ML estimates for real and hypothetical materials (not calculations)

Formula & Space group & Case & Method & Result \\
\hline
Sr$_{2}$GaSbO$_{6}$ & C2/m, No. 12 & - & ML-r²SCAN+U & effective mass of electrons 0.31 mₑ \\
Ca$_{2}$ZnPN & P2$_{1}$/m, No. 11 & - & ML-r²SCAN+rVV10 & estimated energy band gap 1.18 eV \\
Ca$_{2}$MgNi$_{7}$ & Pm$\bar{3}$m, No. 221 & - & ML-r2SCAN & elastic shear modulus 48.7 GPa \\
Ba$_{6}$Ti$_{3}$Te$_{2}$O$_{18}$ & Immm, No. 71 & (011) facet & ML-r2SCAN & specific surface energy 0.85 J/m² \\
Ba8Ca9Au8 & P3 & - & ML-r2SCAN & bulk modulus B$_{0}$ 23.2 GPa \\
BiNiTe & I4/mmm, No. 139 & - & ML-r²SCAN+rVV10 & formation enthalpy -0.11 eV/atom \\
Te$_{4}$P$_{3}$W$_{9}$Se$_{11}$ & P2$_{1}$, No. 4 & - & ML-r²SCAN+rVV10 & formation enthalpy -0.44 eV/atom \\
molybdenum oxide dibromide & Imm2, No. 44 & (010) facet & ML-r²SCAN+rVV10 & valence band maximum below the vacuum level 5.86 eV \\
CaY$_{4}$AgSeS$_{12}$ & Cm, No. 8 & - & ML-r²SCAN+rVV10 & bulk modulus B$_{0}$ 57 GPa \\
CaMgBr$_{4}$ & P6$_{3}$mc, No. 186 & - & ML-r²SCAN+rVV10 & m$_{h}$ 2.17 mₑ \\
W2O3(PO4)2 & Pnnm & (110) surface & ML-r2SCAN & valence band maximum below the vacuum level 8.85 eV \\
H in Pd at 600 K & - & - & ML-r2SCAN & free energy of grain boundary segregation -0.12 eV \\